Estimates for ideal, clean interfaces

Pm-3m VIr3 (111) on top of C2/c SrAl4O7 (100) | ML-r2SCAN+rVV10 (remark: this method failed a lab check: work of separation) | work of separation 1.3 J/m²
interface between Cu (111) and LiTaO3 (11−20) | ML-r2SCAN+rVV10 (remark: this method failed a lab check: a work of adhesion's change between two substrates) | work of separation 0.88 J/m²
P-6m2 WN (0001) on top of Pm-3m MgPd (111) | ML-r2SCAN+rVV10 | work of separation 3.87 J/m²
Mg(0001) on WSi2(001) (molybdenum disilicide structure) | ML-r2SCAN+rVV10 (remark: this method has passed no lab check, and failed one on pairs that react) | work of separation 2.12 J/m²
Pm-3m CuAu3 (111) on top of Fm-3m Pt (111) | ML-r2SCAN+rVV10 | work of separation 3.33 J/m²
Pm-3m YZn (110) on top of R-3m RbNdS2 (10-14) | ML-r2SCAN+rVV10 (remark: this method failed a lab check: work of separation) | work of separation 0.86 J/m²
Pm-3n V3Sn (110) on top of Fm-3m Al (111) | ML-r2SCAN+rVV10 | work of separation 4.6 J/m²
Fm-3m Pt (111) on top of Pm-3m CsPbF3 (100) | ML-r2SCAN+rVV10 (remark: this method failed a lab check: work of separation) | work of separation 0.74 J/m²
P63/mmc Cr2AlC (10-10) on top of P6/mmm HfB2 (0001) | ML-r2SCAN+rVV10 | work of separation 3.39 J/m²
P63/mmc Zr (0001) on top of P63mc CdSe (10-10) | ML-r2SCAN+rVV10 (remark: this method failed a lab check: work of separation) | work of separation 1.92 J/m²
F-43m NbFeSb (110) on top of P-4m2 InGaAs2 (112) [zincblende (110)] | ML-r2SCAN+rVV10 | work of separation 2.31 J/m²
interface between Zn (0001) and LiAlO2 (100) | ML-r2SCAN+rVV10 (remark: this method failed a lab check: a work of adhesion's change between two substrates) | work of separation 0.42 J/m²